Machine-learning estimates (not first-principles results):

According to ML-r2SCAN, VCoPd (Cmcm) has a cohesive energy of 4.6 eV/atom.

At the ML-r²SCAN+rVV10 level, Cs6Yb6Sb2P3Rh (I4mm) shows a cohesive energy of 3.1 eV/atom.

According to ML-r2SCAN, Mg6Ni2Y (Immm) has a cohesive energy of 2.7 eV/atom.

According to ML-r2SCAN, CuAu5 (Cmmm) has a cohesive energy of 3.5 eV/atom.

According to ML-r²SCAN+rVV10, PbS2 (lead(IV) sulfide) (Fdd2) has a cohesive energy of 3.3 eV/atom.

At the ML-r2SCAN level, Zr4RhN2 (I4/mmm) shows a cohesive energy of 6.7 eV/atom.

According to ML-r2SCAN, PaMgCu (Pmm2) has a cohesive energy of 4.0 eV/atom.

At the ML-r²SCAN+rVV10 level, In5Sb2 (C2/c) shows a cohesive energy of 2.7 eV/atom.

According to ML-r2SCAN, CaTi8ZnCr8C14 (F222) has a cohesive energy of 6.0 eV/atom.

According to ML-r2SCAN, Mn2Ni9As (P4/mmm) has a cohesive energy of 4.5 eV/atom.

According to ML-r²SCAN+rVV10, Ba2LaGaO (P4/mmm) has a cohesive energy of 4.4 eV/atom.

At the ML-r2SCAN level, CaMoO4 (calcium molybdate) (P2/c) shows a cohesive energy of 5.8 eV/atom.

At the ML-r2SCAN level, Rh6PtGa (C2/m) shows a cohesive energy of 5.3 eV/atom.

According to ML-r2SCAN, ZnS2O7 (zinc disulfate) (P2_1/c) has a cohesive energy of 4.2 eV/atom.

At the ML-r2SCAN level, Be2GeC2 (P6_3mc) shows a cohesive energy of 5.1 eV/atom.

At the ML-r2SCAN level, AcPdIn (P-62m) shows a cohesive energy of 4.2 eV/atom.